These calculated values have been blurred a little, so none is exact

wurtzite AlN, Ga on Al's site next to a vacancy of Al by approximate HSE06 (remark: Ga_Al–v_Al can rearrange into a lower defect; v_Al can rearrange into a lower defect) => binding energy with pair and constituents neutral -0.25 eV